Machine-learning estimates, not calculations

At the ML-estimated r2SCAN+rVV10 level, Fd-3m LiGa(110) on P63/mmc WSe2(0001) (remark: this method failed a lab check: work of separation) shows an ideal work of separation (W_sep) of 0.38 J/m^2. According to ML-estimated r2SCAN+rVV10, ThRh3 (100) [Pm-3m]/Y2C3 (100) [I-43d] has an ideal work of separation (W_sep) of 3.9 J/m^2. According to ML-estimated r2SCAN+rVV10, Ta5Ge3 (101) [I4/mcm]/MoO2 (101) [P4_2/mnm] has an ideal work of separation (W_sep) of 3.32 J/m^2. According to ML-estimated r2SCAN+rVV10, the Sn (100)/Ni2Si (100) interface (remark: this method has passed no lab check, and failed one on pairs that react) has a separation work of 2.12 J/m^2. According to ML-estimated r2SCAN+rVV10, the Sr (111)/NaTaO3 (010) interface (remark: this method failed a lab check: a work of adhesion's change between two substrates) has a separation work of 0.96 J/m^2. At the ML-estimated r2SCAN+rVV10 level, Fm-3m PaAs(100) on Pnma SrZrO3(010) (remark: this method failed a lab check: work of separation) shows an ideal work of separation (W_sep) of 2.02 J/m^2. According to ML-estimated r2SCAN+rVV10, Pt (111) [Fm-3m]/NiMnSb (111) [F-43m] has an ideal work of separation (W_sep) of 4.43 J/m^2. According to ML-estimated r2SCAN+rVV10, P63/mmc Pt2B(0001) on F-43m CdSe(111)A (remark: this method failed a lab check: work of separation) has an ideal work of separation (W_sep) of 1.34 J/m^2. At the ML-estimated r2SCAN+rVV10 level, R-3m PtCoO2(0001) on Fm-3m LiF(100) (remark: this method failed a lab check: work of separation) shows an ideal work of separation (W_sep) of 0.98 J/m^2. At the ML-estimated r2SCAN+rVV10 level, Ag (110) [Fm-3m]/Pt (100) [Fm-3m] shows an ideal work of separation (W_sep) of 3.33 J/m^2. At the ML-estimated r2SCAN+rVV10 level, Pbam Ru5Si3(010) on C2/m Ni3Sn4(100) shows an ideal work of separation (W_sep) of 3.66 J/m^2. According to ML-estimated r2SCAN+rVV10, P63/mmc Ta2GaC(0001) on Pnma MoO3(100) (remark: this method failed a lab check: work of separation) has an ideal work of separation (W_sep) of 3.44 J/m^2.